Estimated by a model fitted to DFT

rhombohedral CaMgC2O6(10-14)/orthorhombic beryllium silicon nitride (010) stack | ML-predicted r2SCAN+rVV10 | work of separation per unit area: 0.78 J m⁻²
trigonal SrZn2P2(0001)/cubic beryllium telluride (111)A stack | ML-predicted r2SCAN+rVV10 | work of separation per unit area: 0.96 J m⁻²
tetragonal terbium vanadate (100)/hexagonal CaAgAs(0001) stack | ML-predicted r2SCAN+rVV10 | work of separation per unit area: 1.1 J m⁻²
trigonal cadmium metaarsenate (10-10)/cubic strontium sulfide (100) stack | ML-predicted r2SCAN+rVV10 | work of separation per unit area: 0.89 J m⁻²
cubic cobalt(110)/trigonal germanium dioxide (10-10) stack | ML-predicted r2SCAN+rVV10 (remark: this method failed a lab check: work of separation) | work of separation per unit area: 2.47 J m⁻²
P42/mnm MoO2(001) on Pm-3m FeRh(100) | ML-predicted r2SCAN+rVV10 | work of separation per unit area: 3.19 J m⁻²
cubic LaRh2(111)/rhombohedral Zr3O(0001) stack | ML-predicted r2SCAN+rVV10 | work of separation per unit area: 3.17 J m⁻²
Pnma PdGe(011) on R-3m Bi2Se3(0001) | ML-predicted r2SCAN+rVV10 (remark: this method failed a lab check: work of separation) | work of separation per unit area: 0.48 J m⁻²
cubic thorium dioxide (111)/orthorhombic Ca3SiO(110) stack | ML-predicted r2SCAN+rVV10 | work of separation per unit area: 0.73 J m⁻²
rhombohedral nickel carbide (10-14)/cubic LuPd(100) stack | ML-predicted r2SCAN+rVV10 | work of separation per unit area: 4.36 J m⁻²
Im-3m Fe(110) on Pm-3m TiIr3(110) | ML-predicted r2SCAN+rVV10 | work of separation per unit area: 5.09 J m⁻²
tetragonal TaRu(101)/hexagonal Nb3Te4(10-10) stack | ML-predicted r2SCAN+rVV10 | work of separation per unit area: 1.98 J m⁻²
I41/amd WB(001) on I23 Bi12SiO20(100) | ML-predicted r2SCAN+rVV10 (remark: this method failed a lab check: work of separation) | work of separation per unit area: 1.4 J m⁻²
orthorhombic Ba3P4(100)/tetragonal Mg2NF(001) stack | ML-predicted r2SCAN+rVV10 | work of separation per unit area: 0.78 J m⁻²
cubic aluminum(111)/rhombohedral titanium(III) oxide (0001) stack | ML-predicted r2SCAN+rVV10 | work of separation per unit area: 1.78 J m⁻²
copper(111) on top of lead(II) oxide (001) | ML-predicted r2SCAN+rVV10 (remark: this method failed a lab check: a work of adhesion's change between two substrates) | interface separation energy: 0.77 J m⁻²
cubic magnesium ditelluride (100)/cubic magnesium stannide (110) stack | ML-predicted r2SCAN+rVV10 | work of separation per unit area: 0.69 J m⁻²
monoclinic Ti8Se3(20-1)/tetragonal diplatinum silicide (101) stack | ML-predicted r2SCAN+rVV10 | work of separation per unit area: 4.26 J m⁻²
tetragonal trinickel phosphide (100)/monoclinic lithium orthotantalate (001) stack | ML-predicted r2SCAN+rVV10 (remark: this method failed a lab check: work of separation) | work of separation per unit area: 1.33 J m⁻²
hexagonal magnesium(10-11)/hexagonal nickel antimonide (0001) stack | ML-predicted r2SCAN+rVV10 | work of separation per unit area: 2.43 J m⁻²
tetragonal TiGa3(001)/cubic potassium oxide (111) stack | ML-predicted r2SCAN+rVV10 (remark: this method failed a lab check: work of separation) | work of separation per unit area: 0.46 J m⁻²
cubic TaIr3(100)/cubic nickel disilicide (110) stack | ML-predicted r2SCAN+rVV10 | work of separation per unit area: 4.57 J m⁻²
cubic copper vanadium selenide (100)/cubic VFeSb(100) stack | ML-predicted r2SCAN+rVV10 | work of separation per unit area: 1.9 J m⁻²
cubic AuZn(100)/rhombohedral PtCoO2(11-20) stack | ML-predicted r2SCAN+rVV10 | work of separation per unit area: 2.63 J m⁻²
Fm-3m Pd(111) on Pm-3m LaPb3(111) | ML-predicted r2SCAN+rVV10 | work of separation per unit area: 2.98 J m⁻²
hexagonal Ta3AlC2(0001)/hexagonal scandium monotelluride (10-10) stack | ML-predicted r2SCAN+rVV10 | work of separation per unit area: 1.6 J m⁻²
Cmc21 Ca3Ti2O7(100) on I41/a CaWO4(001) | ML-predicted r2SCAN+rVV10 | work of separation per unit area: 1.08 J m⁻²
orthorhombic Ti2Se(010)/tetragonal tantalum phosphide (101) stack | ML-predicted r2SCAN+rVV10 | work of separation per unit area: 3.87 J m⁻²
cubic TiTc(100)/tetragonal Cr5B3(112) stack | ML-predicted r2SCAN+rVV10 | work of separation per unit area: 5.71 J m⁻²
calcium(111) on top of magnesium oxide (110) | ML-predicted r2SCAN+rVV10 (remark: this method failed a lab check: a work of adhesion's change between two substrates) | interface separation energy: 1.75 J m⁻²
trigonal Co2AlSi2(01-11)/cubic niobium carbide (100) stack | ML-predicted r2SCAN+rVV10 | work of separation per unit area: 2.01 J m⁻²
hexagonal CoSn(20-21)/cubic MgAu(110) stack | ML-predicted r2SCAN+rVV10 | work of separation per unit area: 1.89 J m⁻²